Machine-learning estimates, not calculations

wurtzite ZnO, Fe atom occupying a Zn site paired with a Co atom at an interstitial site by ML-HSE06 => E_B (neutral) 0.22 eV
orthorhombic Si2N2O, complex of B substituting for Si and interstitial Co by ML-HSE06 => binding energy for all-neutral constituents 5.16 eV
bromellite (BeO), substitutional Fe on the Be sublattice paired with a H atom at an interstitial site by ML-predicted HSE06 => binding energy (positive if they attract) (Fermi level at the conduction band's bottom) -0.44 eV
wurtzite GaN, empty N lattice site immediately neighbouring Hf occupying one Ga site by estimated HSE06 => energy lowering upon pairing, Hf_Ga(+1) + v_N(0) → Hf_Ga–v_N(+1) 0.38 eV
monoclinic ZrO2, Cu_i defect directly beside C on the O sublattice by ML-HSE06 => charge-conserving binding energy for C_O(-2) + Cu_i(+1) → C_O–Cu_i(-1) 1.57 eV
wurtzite aluminum nitride, interstitial vanadium next to a native nitrogen interstitial by estimated HSE06 hybrid DFT => pair binding energy (energy released on pairing) for (N_{i}-vanadium_{i})⁻ from N_{i}⁻ + vanadium_{i}⁰ 2.03 eV
Hf0.5Zr0.5O2 in hafnia's polar orthorhombic form, with Hf and Zr in alternate (001) planes, Be on Zr's site next to interstitial O by ML-predicted HSE06 => E_B (neutral) 1.99 eV
theta-Al2O3 in C2/m, V_Al defect as a nearest neighbour of the Be_Al substitutional defect by surrogate HSE06 => charge-neutral pair binding energy 0.63 eV
cubic BAs, Ge on B's site next to N on As's site by ML-predicted HSE06 => complex binding energy for total charge -1 1.35 eV
germanium, Si substituting for Ge paired with a Cu_i interstitial by ML-HSE06 => equilibrium binding energy at the conduction band's bottom 0.04 eV
zircon, ZrSiO4, Ge substituting for Zr as a nearest neighbour of substitutional S on the O site by surrogate HSE06 => complex binding energy for total charge +4 1.56 eV
β-Si3N4, nearest-neighbor pair of an extra, interstitial O atom and substitutional Zn on the Si sublattice by ML-HSE06 => pair binding energy at total charge 0 0.91 eV
SiGe, ordered as zinc blende (the real alloy is random), nearest-neighbor pair of Ta at a Ge site and B in place of one Si atom by ML-predicted HSE06 => binding energy (attraction positive) for B_Si(-1) + Ta_Ge(+1) → B_Si–Ta_Ge(0) 0.55 eV
bixbyite In2O3, B_In-W_In pair by surrogate HSE06 => binding energy with the Fermi level at the conduction band's bottom 0.6 eV
m-HfO2, substitutional Ag on the Hf site next to the Be-on-Hf substitution by ML-HSE06 => binding energy with pair and constituents neutral 1.46 eV
β-Ga2O3, complex of a Hf_Ga substitution and Sr replacing a Ga atom by ML-predicted HSE06 => neutral binding energy 3.8 eV
4H-SiC, F substituting for Si paired with an extra O atom between lattice sites at nearest-neighbour distance by surrogate HSE06 => complex binding energy, F_Si(+1) + O_i(0) → F_Si–O_i(+1) 3.57 eV
ZnTe in F-43m, nearest-neighbor pair of a Te_i interstitial and a Mg atom occupying a Zn site by ML-predicted HSE06 => reaction energy gain for Mg_Zn(0) + Te_i(+2) → Mg_Zn–Te_i(+2) 0.28 eV
ZB InP, Cl_P-P_In complex by estimated HSE06 => binding energy with pair and constituents neutral 1.53 eV
crystalline InGaZnO4, with Ga and Zn ordered in rows, Ge-on-Zn substitution directly beside a single Si atom replacing Zn by ML-HSE06 => binding energy for E_F pinned at mid-gap -1.2 eV
MgO in Fm-3m, Nb_Mg-Zr_Mg complex by ML-estimated HSE06 => pair binding energy at total charge -1 1.01 eV
hexagonal La2O3 in P-3m1, B on La's site next to a vacancy of La by surrogate HSE06 => binding energy when E_F lies at the conduction band's bottom -0.44 eV
α-quartz GeO2 in P3121, complex of an interstitial K atom and one Nb atom in place of a host Ge atom at nearest-neighbour separation by estimated HSE06 => charge-neutral pair binding energy 1.75 eV
silicon, F-on-Si substitution with the F interstitial as its nearest neighbour by ML-predicted HSE06 => E_B (neutral) 3.1 eV